Machine-learning estimates for known or invented materials.

Calculations on tetragonal CoRhBi (P4/nmm) with ML-r²SCAN yield a shear modulus of 29 GPa.
With ML-r²SCAN, we obtain for YInO3 (P-1) a hole mass of 3.2 m_e.